Estimates from a network trained on simulations for materials that may not exist (not simulated directly).

ML-r²SCAN gives HfAl [Cmcm] (remark: without LO-TO splitting) a highest phonon wavenumber at q = 0 (without LO–TO splitting) of 406 1/cm.
ML-r²SCAN predicts that the (10-1) surface of K4ZnO3 [Cc] has a specific surface energy of 0.33 J/m².